Neural-network predictions for known or invented materials (not calculations)

| Formula | Space group | Case | Theory | Remark | Result |
|---|---|---|---|---|---|
| a-Se0.6Ge0.34Si0.06 | - | - | ML-r²SCAN+D3 | a learned potential made the glass | formation energy -0.21 eV/atom |
| crystalline Sc3TiC4–a-HfO2 interface, with 4.5 interfacial O atoms per nm² | - | - | ML-DFT (r2SCAN) | a learned potential made the glass | work of adhesion W_ad for rigid separation 3.93 J/m2 |
| Co2TaSbO6 | R3 | - | ML-DFT (r2SCAN) | - | hole eff. mass 4.2 m_0 |
| CoCuGaO4 | Imma | - | ML-hybrid DFT (HSE06) | - | optical permittivity ε_opt 4.87 |
| AgGaSe3Zn | C2221 | - | ML-hybrid DFT (HSE06) | - | predicted band gap 1.62 eV |
| junction between β-Al1.25In0.5Ga0.25O3 and β-ScGaO3 on a (−201) β-Ga2O3 substrate | - | - | an ML model of a dielectric-dependent hybrid+SOC | this method failed a lab check | conduction-band edge of the second layer above that of the first layer 0.37 eV |
| Sc5Bi6S2 | R-3m | (01-12) surface | ML-RPBE | - | ΔE_H (RPBE) -0.01 eV |
| In0.0625Ga0.9375As0.375Sb0.625/GaSb on GaAs(001) | - | - | ML-HSE06+SOC | this method failed a lab check | valence-band edge of the first layer above that of the second layer -0.31 eV |
| F20Hg3Nb8Te7 | P42/mmc | - | ML-r²SCAN+rVV10 | - | plasma frequency 2.08 eV |
| Sc2SnSe4 | R-3m | - | ML-r²SCAN+D4 | - | predicted band gap 0.99 eV |
| Dy3Er2S6(101) surface | C2/m | - | an ML model of the study of adsorption in HSE06+D4 (starting from r²SCAN's structures) | - | HSE06-D4 adsorption energy of OH -1.52 eV |
| Mg6NaS8Tl | Cmce | - | ML-DFT (r2SCAN) | without LO-TO splitting | highest optical phonon frequency at Γ 383 cm^-1 |
| Mg2SiO4 | Pnma | P on Si's site | an ML model of the study of a defect (r²SCAN, against HSE06's band edges, with one trapped carrier's self-interaction removed) | further charges may be stable | ΔE_f of the defect at midgap under optimal growth conditions for its formation -0.29 eV |
| AgCuGaInTe4 | I-4 | Ag-site vacancy (V_{Ag}) | ML-r²SCAN+rVV10 with HSE06 band edges | further charges may be stable | (0/-) charge transition level above the VBM 0.03 eV |
| a-In0.41Mg0.3B0.17Zn0.12O1.29 | - | - | ML-r²SCAN+rVV10 | a learned potential made the glass | formation energy -2.19 eV/atom |
| P21/c Ag2SiS3(001) on Pm-3m KNiF3(110) | - | - | ML-r²SCAN+rVV10 | this method failed a lab check | work of interfacial separation 0.42 J/m2 |